Surrogate-model predictions

compound; theory; remark; W_sep [J/m^2]
Re(0001) on a CaMoO4(112) substrate; ML-r²SCAN+rVV10; this method failed a lab check: a work of adhesion's change between two substrates; 1.03